Estimates, from a fitted model

For each compound: ML-estimated band gap [electron volts]; ML-estimated formation enthalpy [eV/atom]; ML-estimated volume per atom [Å³]
K3BP1.94N0.06 = 2.23 -0.49 29.1
SrSiP2O8 = 7.92 -3.0 11.65
KGaS2 = 3.65 -1.3 24.9
P213 CeSO = 2.27 -3.0 18.34
P1 ScAsSe3S = 1.50 -0.8 24.8
Ir0.91C1.5Te0.5 = 1.16 0.25 15.62
Cs19Al4Cd7Si4H19Se19 = 2.74 -0.77 27.4
P1 ZnAl2Se3Te = 3.01 -0.9 25.4
P212121 Ho2O6S = 6.85 -3.1 11.96
Mg2Ge0.95Si0.05 = 0.70 -0.36 21.7
NaC3S3 = 2.69 -0.02 19.20
Sc0.1CdIn0.9GaS4 = 3.04 -0.9 23.9
Al0.05Ga0.95Se = 2.13 -0.9 24.3
Rb2Cd2RhI9 = 1.81 -0.8 40.1
Pnma CuBiTe2Br = 0.54 -0.34 29.5
Na4Cd(GeSe3)2 = 2.40 -0.9 25.3
AgDySe2 = 1.76 -1.4 24.8
Pbcn ScHg2SbCl4 = 2.07 -1.3 28.1
InCoSe3 = 0.91 -0.49 22.0
Sr0.04Ca1.96CuCl2O2 = 2.06 -2.4 16.09
Fm-3m AgBr0.4Cl0.6 = 2.77 -0.59 22.5
I-42m Na0.16K0.84Ag2SbS4 = 2.19 -0.45 25.0
Na3FeAsPO8 = 2.52 -2.1 12.14
AlFeSnO4 = 2.06 -2.3 11.63
R-3 GeTe3As = 0.60 -0.08 29.4
Rb2Gd2Sb2Te9 = 0.65 -0.9 35.5
H7Br10 = 3.92 -0.33 24.0
LiNdSiS4 = 3.46 -1.6 21.3
LaNiBi = 0.10 -0.80 24.8
Cu3As0.34Sb0.66S4 = 1.01 -0.27 19.26
CdS0.95Se0.05 = 2.35 -0.78 25.1
Co2.1Hg0.9AsSe4I = 1.38 -0.30 24.3